* Au1 In3 Nb1 Pt2 Zn3 (P4/mmm): ML-r²SCAN reflectance (550 nm) 58.0 %